-- ML-estimated Debye temperature of Na3Nb2Ni6O10 is 360 kelvin

SrZnBi₂ -> ML-estimated Debye temperature Θ_D: 177 K

material=Eu₆TeRu₆O₂₃, property=ML-estimated θ_D, value=355 K

IIRC the ML-estimated θ_D of Ba₀.₉Sr₀.₁Pb₃ is around 130 kelvin.

In the case of YbCr₆Si₆, the room-temperature ML-estimated Debye characteristic temperature is 620 K.

ML-estimated Debye temperature (BaNi₁.₉₄Co₀.₀₆As₂): 234 K

Exercise 4. Use the fact that the ML-estimated characteristic Debye temperature of TaReGe is 303 K.

RT ML-estimated θ_D of PtSb2Pd: 196 K